ML-r2SCAN+rVV10 gives amorphous Sb8Se83Te9 (remark: a learned potential made the glass) a modulus of elasticity of 13.8 GPa. ML-r2SCAN+rVV10 gives amorphous As27In2Te71 (remark: a learned potential made the glass) a modulus of elasticity of 19.2 GPa. ML-r2SCAN+rVV10 predicts that amorphous Ga0.5Al0.27Zn0.15In0.08O1.425 (remark: a learned potential made the glass) has a modulus of elasticity of 116 GPa. ML-r2SCAN+rVV10 gives amorphous Ti84W16 oxide (remark: a learned potential made the glass) a modulus of elasticity of 98 GPa. ML-DFT (r2SCAN) gives amorphous Al20Co25Fe55 (remark: a learned potential made the glass; the modulus is about 15% above a fully relaxed glass's) a modulus of elasticity of 149 GPa. ML-r2SCAN+rVV10 predicts that amorphous Te0.55Ti0.45O2 (remark: a learned potential made the glass) has a modulus of elasticity of 62 GPa. ML-r2SCAN+rVV10 gives amorphous Zn30Se50Te20 (remark: a learned potential made the glass) a modulus of elasticity of 26.5 GPa. ML-DFT (r2SCAN) gives amorphous Fe48B52 (remark: a learned potential made the glass; the modulus is about 15% above a fully relaxed glass's) a modulus of elasticity of 244 GPa.